Approximate values from a learned model for known or invented materials (not first-principles results):

ML-r2SCAN+rVV10 gives HfSiSe₃ (Pnma) a distance to the next valence band of 0.002 eV.
ML-r2SCAN+rVV10 predicts that PSb3Te3S3 (Cm) has a distance to the next valence band of 0.324 eV.